These calculated values have been blurred a little, so none is exact

According to approximate HSE06, the nearest-neighbour configuration of the Ni interstitial and the Ga_Si substitutional defect in c-Si has a location of ε(0/-1) above the valence band edge of 0.55 eV.
At the approximate HSE06 level, the La_Hf-Sc_Hf complex in polar orthorhombic HfO2 (remark: the host may rearrange around La_Hf–Sc_Hf(0)) shows a thermodynamic charge transition level (0/-2) from the valence band of 0.91 eV.
According to approximate HSE06, B on Ga's site next to Cd on Ga's site in wurtzite GaN has a +1/0 level, VBM-referenced of 0.01 eV.
At the approximate HSE06 level, Cl at a C site next to a F interstitial in 4H-SiC shows a transition level above valence band (+2/+1) of 1.79 eV.